Surrogate-model predictions.

Formula & Space group & Theory & ε″ (interband, 1 eV) \\
\hline
Ga2 Si1 Tm1 & Pnma & ML-DFT-r2SCAN & 43.1 \\
AgCu$_4$In & F$\bar{4}$3m & ML-DFT-r2SCAN & 16.5 \\
Rh$_2$SnZn & Pmn2$_1$ & ML-DFT-r2SCAN & 24.0 \\
Ni9CuSn2 & P4/mmm & ML-DFT-r2SCAN & 63 \\
SrAu8Zn4 & I4/mmm & ML-DFT-r2SCAN & 48.0 \\
Ag$_5$Au$_6$Zn & C2/m & ML-DFT-r2SCAN & 10.4 \\
BaNi2NP & P4/nmm & ML-DFT-r2SCAN & 14.9 \\
SrMg6GaNi4Pt5 & Cmmm & ML-DFT-r2SCAN & 38.3 \\
Sr2Pd3InBr4 & P-4m2 & ML-DFT-r2SCAN & 5.05 \\
PtNiCa$_2$N & P4/mmm, No. 123 & ML-DFT-r2SCAN & 16.1 \\
Au$_6$SbSr$_{12}$ & Im$\bar{3}$ & ML-DFT-r2SCAN & 25.1 \\
Ga$_2$S$_6$Y$_3$ & C2/m & ML-r²SCAN+rVV10 & 1.45 \\